Properties predicted by machine learning (not calculations).

La6Zr6Ga2Mo3C8 [Pm, #6]
functional: ML-r2SCAN
absorptive part ε2 of the complex permittivity for 633 nm light: 16.6

Zr6Pt5Zn [P2/m, #10]
functional: ML-r2SCAN
SOC-corrected formation energy: -0.94 eV per atom

LiNd3Sc2 [P-3m1, #164]
functional: ML-r2SCAN
average volume per atom: 29.9 Å³ per atom

PbSeF6 [R-3m, #166]
functional: ML-r2SCAN
valence-band hole effective mass within the ab plane: 1.40 mₑ

Cs2Cu2TiS4 [C222, #21]
functional: ML-r²SCAN+rVV10 shifted to the HSE06 gap
coefficient of direct absorption for 589 nm light: 0.0 per μm

Ti2Au2Al [Fdd2, #43]
functional: ML-r2SCAN
interband ε2 at 0.5 eV: 52

Sr5Se4Te [I4/mmm, #139]
functional: ML-r²SCAN+rVV10
ΔE to next CB: 0.02 eV

non-crystalline 72.4In2O3·12.1SnO2·10.3WO3·5.2ZrO2
functional: ML-r²SCAN with HSE06's shift
remark: a learned potential made the glass; this method failed a lab check
n at 633 nm: 2.127